Estimates, from a fitted model

For each compound: ML-estimated volume per atom [Å³]; ML-estimated formation enthalpy [eV/atom]
Th2B4N: 12.77 -1.0
U5Ge24O10: 17.55 -1.1
RbUSe2O8 (space group P6_3/mmc, hexagonal): 16.32 -1.9
U3O5: 14.52 -3.5
BKO5U: 14.87 -2.9
PuCu2As: 17.24 -0.61
K2U3Cr7O38: 17.04 -2.0